{"compound": "interface of InₓGa₁₋ₓAs (x = 0.75) with InₓGa₁₋ₓSb (x = 0.3125) (substrate: GaSb(001))", "method": "ML-HSE06 + SOC", "remark": "this method failed a lab check", "ΔEc (In₀.₃₁₂₅Ga₀.₆₈₇₅Sb relative to In₀.₇₅Ga₀.₂₅As) [eV]": 0.8}
{"compound": "interface of ZnₓCd₁₋ₓSe (x = 0.375) with CdₓMg₁₋ₓTe (x = 0.125) (substrate: CdTe(001))", "method": "ML-HSE06 + SOC", "remark": "this method failed a lab check", "ΔEc (Cd₀.₁₂₅Mg₀.₈₇₅Te relative to Zn₀.₃₇₅Cd₀.₆₂₅Se) [eV]": 1.5}
{"compound": "ZnSe/In0.0625Al0.9375P on GaAs(001)", "method": "ML-HSE06 + SOC", "remark": "this method failed a lab check", "ΔEc (In₀.₀₆₂₅Al₀.₉₃₇₅P relative to ZnSe) [eV]": -0.2}
{"compound": "CdSe/Zn0.3125Mg0.6875Se0.1875Te0.8125 on Ge(110)", "method": "ML-HSE06 + SOC", "remark": "this method failed a lab check", "ΔEc (Zn₀.₃₁₂₅Mg₀.₆₈₇₅Se₀.₁₈₇₅Te₀.₈₁₂₅ relative to CdSe) [eV]": 1.0}
{"compound": "interface of AlₓGa₁₋ₓAs (x = 0.6875) with GaP (substrate: GaAs(001))", "method": "ML-HSE06 + SOC", "remark": "this method failed a lab check", "ΔEc (GaP relative to Al₀.₆₈₇₅Ga₀.₃₁₂₅As) [eV]": -0.2}
{"compound": "interface of ZnO with Mg₀.₃₁₂₅Cd₀.₁₂₅Zn₀.₅₆₂₅O (substrate: GaN(0001))", "method": "ML-HSE06 + SOC", "remark": "this method failed a lab check", "ΔEc (Mg₀.₃₁₂₅Cd₀.₁₂₅Zn₀.₅₆₂₅O relative to ZnO) [eV]": 0.1}
{"compound": "interface of GaAs with Zn₀.₅₆₂₅Mg₀.₄₃₇₅S₀.₂₅Se₀.₇₅ (substrate: InAs(001))", "method": "ML-HSE06 + SOC", "remark": "this method failed a lab check", "ΔEc (Zn₀.₅₆₂₅Mg₀.₄₃₇₅S₀.₂₅Se₀.₇₅ relative to GaAs) [eV]": 0.7}
{"compound": "interface of GaAs with InₓAl₁₋ₓAs (x = 0.375) (substrate: InP₀.₉₃₇₅Sb₀.₀₆₂₅(001))", "method": "ML-HSE06 + SOC", "remark": "this method failed a lab check", "ΔEc (In₀.₃₇₅Al₀.₆₂₅As relative to GaAs) [eV]": 0.5}
{"compound": "interface of Si₁₋ₓGeₓ (x = 0.40625) with Si₁₋ₓGeₓ (x = 0.84375) (substrate: Si₀.₄₃₇₅Ge₀.₅₆₂₅(001))", "method": "ML-HSE06 + SOC", "remark": "this method failed a lab check", "ΔEc (Si₀.₁₅₆₂₅Ge₀.₈₄₃₇₅ relative to Si₀.₅₉₃₇₅Ge₀.₄₀₆₂₅) [eV]": 0.3}
{"compound": "interface of Si₁₋ₓGeₓ (x = 0.78125) with Si₀.₆₅₆₂₅Ge₀.₂₅Sn₀.₀₉₃₇₅ (substrate: Si₀.₅Ge₀.₅(001))", "method": "ML-HSE06 + SOC", "remark": "this method failed a lab check", "ΔEc (Si₀.₆₅₆₂₅Ge₀.₂₅Sn₀.₀₉₃₇₅ relative to Si₀.₂₁₈₇₅Ge₀.₇₈₁₂₅) [eV]": -0.2}
{"compound": "interface of Al₀.₆₂₅Ga₀.₃₇₅As₀.₅Sb₀.₅ with InₓAl₁₋ₓP (x = 0.75) (substrate: InP(001))", "method": "ML-HSE06 + SOC", "remark": "this method failed a lab check", "ΔEc (In₀.₇₅Al₀.₂₅P relative to Al₀.₆₂₅Ga₀.₃₇₅As₀.₅Sb₀.₅) [eV]": -0.4}
{"compound": "interface of Hg₀.₁₈₇₅Zn₀.₆₂₅Cd₀.₁₈₇₅S₀.₄₃₇₅Se₀.₅₆₂₅ with GaAs (substrate: GaAs(001))", "method": "ML-HSE06 + SOC", "remark": "this method failed a lab check", "ΔEc (GaAs relative to Hg₀.₁₈₇₅Zn₀.₆₂₅Cd₀.₁₈₇₅S₀.₄₃₇₅Se₀.₅₆₂₅) [eV]": 0.4}
{"compound": "interface of MgS₁₋ₓSeₓ (x = 0.5625) with InₓAl₁₋ₓP (x = 0.875) (substrate: InP(001))", "method": "ML-HSE06 + SOC", "remark": "this method failed a lab check", "ΔEc (In₀.₈₇₅Al₀.₁₂₅P relative to MgS₀.₄₃₇₅Se₀.₅₆₂₅) [eV]": -0.7}
{"compound": "interface of In₀.₆₂₅Ga₀.₃₇₅As₀.₉₃₇₅Sb₀.₀₆₂₅ with InₓAl₁₋ₓAs (x = 0.0625) (substrate: GaAs(001))", "method": "ML-HSE06 + SOC", "remark": "this method failed a lab check", "ΔEc (In₀.₀₆₂₅Al₀.₉₃₇₅As relative to In₀.₆₂₅Ga₀.₃₇₅As₀.₉₃₇₅Sb₀.₀₆₂₅) [eV]": 0.6}
{"compound": "interface of AlₓGa₁₋ₓSb (x = 0.3125) with In₀.₁₈₇₅Al₀.₃₇₅Ga₀.₄₃₇₅Sb (substrate: InAs(001))", "method": "ML-HSE06 + SOC", "remark": "this method failed a lab check", "ΔEc (In₀.₁₈₇₅Al₀.₃₇₅Ga₀.₄₃₇₅Sb relative to Al₀.₃₁₂₅Ga₀.₆₈₇₅Sb) [eV]": 0.0}
{"compound": "interface of InAs₀.₁₈₇₅P₀.₇₅Sb₀.₀₆₂₅ with AlAs (substrate: InP(110))", "method": "ML-HSE06 + SOC", "remark": "this method failed a lab check", "ΔEc (AlAs relative to InAs₀.₁₈₇₅P₀.₇₅Sb₀.₀₆₂₅) [eV]": 0.5}
{"compound": "interface of InₓGa₁₋ₓP (x = 0.5) with AlP (substrate: Al₀.₈₁₂₅Ga₀.₁₈₇₅P(001))", "method": "ML-HSE06 + SOC", "remark": "this method failed a lab check", "ΔEc (AlP relative to In₀.₅Ga₀.₅P) [eV]": -0.4}
{"compound": "interface of AlAs₁₋ₓPₓ (x = 0.8125) with InₓGa₁₋ₓP (x = 0.625) (substrate: GaAs(110))", "method": "ML-HSE06 + SOC", "remark": "this method failed a lab check", "ΔEc (In₀.₆₂₅Ga₀.₃₇₅P relative to AlAs₀.₁₈₇₅P₀.₈₁₂₅) [eV]": 0.2}
{"compound": "ZnS0.4375Se0.5625/Hg0.0625Mg0.9375S on Si0.75Ge0.25(001)", "method": "ML-HSE06 + SOC", "remark": "this method failed a lab check", "ΔEc (Hg₀.₀₆₂₅Mg₀.₉₃₇₅S relative to ZnS₀.₄₃₇₅Se₀.₅₆₂₅) [eV]": 0.0}
{"compound": "interface of In₀.₅Ga₀.₅As₀.₃₁₂₅Sb₀.₆₈₇₅ with Zn₀.₀₆₂₅Mg₀.₉₃₇₅Se₀.₅Te₀.₅ (substrate: ZnTe(001))", "method": "ML-HSE06 + SOC", "remark": "this method failed a lab check", "ΔEc (Zn₀.₀₆₂₅Mg₀.₉₃₇₅Se₀.₅Te₀.₅ relative to In₀.₅Ga₀.₅As₀.₃₁₂₅Sb₀.₆₈₇₅) [eV]": 0.9}
{"compound": "interface of In₀.₆₂₅Al₀.₃₇₅As₀.₃₇₅P₀.₆₂₅ with Hg₀.₃₁₂₅Zn₀.₆₈₇₅S₀.₄₃₇₅Te₀.₅₆₂₅ (substrate: GaAs(001))", "method": "ML-HSE06 + SOC", "remark": "this method failed a lab check", "ΔEc (Hg₀.₃₁₂₅Zn₀.₆₈₇₅S₀.₄₃₇₅Te₀.₅₆₂₅ relative to In₀.₆₂₅Al₀.₃₇₅As₀.₃₇₅P₀.₆₂₅) [eV]": -0.4}
{"compound": "interface of InₓGa₁₋ₓAs (x = 0.4375) with InₓAl₁₋ₓAs (x = 0.125) (substrate: GaAs₀.₁₈₇₅P₀.₈₁₂₅(001))", "method": "ML-HSE06 + SOC", "remark": "this method failed a lab check", "ΔEc (In₀.₁₂₅Al₀.₈₇₅As relative to In₀.₄₃₇₅Ga₀.₅₆₂₅As) [eV]": 0.1}
{"compound": "interface of Al₀.₉₃₇₅Ga₀.₀₆₂₅As₀.₇₅P₀.₂₅ with AlₓGa₁₋ₓAs (x = 0.125) (substrate: GaAs(001))", "method": "ML-HSE06 + SOC", "remark": "this method failed a lab check", "ΔEc (Al₀.₁₂₅Ga₀.₈₇₅As relative to Al₀.₉₃₇₅Ga₀.₀₆₂₅As₀.₇₅P₀.₂₅) [eV]": 0.1}
{"compound": "interface of In₀.₅Al₀.₀₆₂₅Ga₀.₄₃₇₅P with Si₁₋ₓGeₓ (x = 0.53125) (substrate: GaAs(001))", "method": "ML-HSE06 + SOC", "remark": "this method failed a lab check", "ΔEc (Si₀.₄₆₈₇₅Ge₀.₅₃₁₂₅ relative to In₀.₅Al₀.₀₆₂₅Ga₀.₄₃₇₅P) [eV]": -0.4}